{"compound": "Al2TeS2", "space_group": "I41md, tetragonal", "method": "ML-r2SCAN+rVV10", "isotopically pure average lattice thermal conductivity at 300 K (r2SCAN, BTE) [W/m-K]": 5.6}
{"compound": "W(110) on GeO2(0001) (quartz structure)", "method": "ML-r2SCAN+rVV10 with HSE06 band edges", "n-type Schottky barrier [eV]": 0.83}
{"compound": "AlCuSeS", "space_group": "Cc, monoclinic", "system": "temperature: 300", "method": "ML-r²SCAN", "isotopically pure average lattice thermal conductivity at 300 K (r2SCAN, BTE) [W/m-K]": 5.9}
{"compound": "Sc3NiGeS7", "space_group": "P1", "method": "ML-HSE06", "estimated Eg [eV]": 1.72}
{"compound": "SnAl3SeS", "space_group": "P-1, triclinic", "method": "ML-HSEsol", "ΔEf [eV/atom]": -0.48}
{"compound": "(011)-oriented ZnRhBa surface", "space_group": "P21/c, monoclinic", "method": "an ML model of the study of adsorption in HSE06 (starting from r2SCAN's structures)", "ΔE_O* (HSE06) [eV]": -0.59}
{"compound": "amorphous In42Hf29La17Si12 oxide", "method": "ML-r²SCAN", "remark": "a learned potential made the glass", "dielectric constant κ (static)": 17.0}
{"compound": "In2Ni6Y3", "space_group": "Im-3m, cubic", "method": "ML-r2SCAN, quasi-harmonic to first order", "αV/3 at 300 K (r2SCAN) [10⁻⁶/K]": 13.7}
{"compound": "largely disordered PbPd/a-HfO2 interface, with 2 O/nm² at the interface", "method": "ML-r²SCAN", "remark": "a learned potential made the glass; this method failed a lab check", "eWF [eV]": 4.97}
{"compound": "gallium arsenide/In0.375Al0.375Ga0.25P interface, (001) orientation, at the in-plane lattice constant of GaAs", "method": "ML-HSE06 + spin-orbit coupling", "remark": "this method failed a lab check", "band offset CBM(In0.375Al0.375Ga0.25P) − CBM(GaAs) [eV]": 0.15}
{"compound": "41.7In2O3·25Al2O3·33.3HfO2 glass", "method": "ML-r2SCAN+rVV10", "remark": "a learned potential made the glass", "Young's modulus [GPa]": 124}
{"compound": "InxGa1−xAs (x = 0.875)/InxGa1−xSb (x = 0.1875) interface, (110) orientation, at the in-plane lattice constant of GaSb", "method": "ML-HSE06 + spin-orbit coupling", "remark": "this method failed a lab check", "band offset CBM(In0.1875Ga0.8125Sb) − CBM(In0.875Ga0.125As) [eV]": 0.92}
{"compound": "amorphous Ge47Pb31Al22 oxide", "method": "ML-r2SCAN+rVV10", "remark": "a learned potential made the glass", "dens. [g cm⁻³]": 5.39}
{"compound": "chromium (110)/wolframite-type zinc tungstate (010)", "method": "ML-r2SCAN+rVV10 with HSE06 band edges", "n-type Schottky barrier [eV]": 0.41}
{"compound": "Ge3TiO8", "space_group": "P-1, triclinic", "system": "oxygen vacancy hopping, ion charge: -2, path: the easiest", "method": "ML-HSE06 on a learned potential's paths", "migration energy barrier [eV]": 1.29}
{"compound": "Si0.4375Ge0.5625/Si0.375Ge0.625 on Si(001)", "method": "ML-HSE06 + spin-orbit coupling", "remark": "this method failed a lab check", "band offset CBM(Si0.375Ge0.625) − CBM(Si0.4375Ge0.5625) [eV]": 0.03}